Values estimated by a neural network for real and hypothetical materials

With ML-r2SCAN+rVV10 with HSE06 band edges, we obtain for P-3m1 PtSe2(0001) on Amm2 KNbO3(100) (remark: this method failed a lab check) an n-type Schottky barrier of 1.74 eV. With ML-DD-RSH-CAM, we obtain for Ca on Cd's site in Ca2CdN2 (I4/mmm) (remark: further charges may be stable) a (+/0) defect level above the top of the valence band of 0.45 eV. With ML-r²SCAN, we obtain for the (010) surface plane of Li3BiO4 (P2/c, #13) a γ_surf of 0.76 J/m2. Calculations on amorphous 58.8SiO2·34.2CaO·7Al2O3 with ML-r2SCAN+rVV10 (remark: a learned potential made the glass) yield an E of 73 GPa. Calculations on Ni2PtSi (P4/mmm) with ML-r²SCAN yield a plasma frequency of 2.41 eV. With ML-r2SCAN with HSE06's shift, we obtain for amorphous Ti59Si41 oxynitride with 27% N (remark: a learned potential made the glass; this method failed a lab check) a predicted Tauc gap of 3.47 eV. With ML-r²SCAN, we obtain for the (111) surface plane of YNi (Pm-3m, #221) a γ_surf of 1.31 J/m2. With ML-HSE06, we obtain for the (110) surface plane of LiInSeS (Pmc21, #26) (from the bulk band edges) an ionization energy of 6.67 eV. With ML-r²SCAN, we obtain for LaGaTiO5 (C2/c, #15) a high-frequency dielectric constant of 4.74. Calculations on the (01-15) surface plane of LaAlGe3 (R3m, #160) with ML-r2SCAN+rVV10 yield an electron work function of 4.05 eV. Calculations on Ta3W on amorphous Al2O3 with 2 O/nm² between them with ML-r²SCAN (remark: a learned potential made the glass) yield an unrelaxed Wad of 2.71 J/m2. With ML-r2SCAN+rVV10, we obtain for CsLiHfCl6 (P-31c, #163) a heat of formation of -2.27 eV/atom. With ML-r2SCAN+rVV10, we obtain for a KNdTe2(10-14) (R-3m)/TiNiSn(110) (F-43m) stack (remark: this method failed a lab check) a work of separation (WoS) of 1.22 J/m2. With ML-r²SCAN, we obtain for amorphous Sr40La35Zr19Hf6 oxide (remark: a learned potential made the glass) a dielectric constant κ (static) of 19.9. Calculations on TiAl(101) on B-ended VB2(0001) (aluminium diboride structure) with ML-r2SCAN+rVV10 (remark: this method failed a lab check) yield an interfacial cleavage energy of 4.79 J/m2. With ML-HSE06 + spin-orbit coupling, we obtain for the In0.625Ga0.375As/In0.5625Ga0.4375As heterojunction (substrate: GaP(001)) (remark: this method failed a lab check) a conduction band offset ΔEc (positive if lower in In0.625Ga0.375As) of 0.06 eV.